Within ML-r²SCAN+rVV10, Ag2SnGeTe3 in P21 is found to have an energy of formation of -0.08 eV per atom.
Within ML-r2SCAN, a single Cu ↔ Ti site swap in Cu<sub>6</sub>Fe<sub>4</sub>Ga<sub>2</sub>ZnTi in Pm-3m, no. 221 (charge: 0) is found to have an energy to exchange two nearby atoms of 0.12 eV.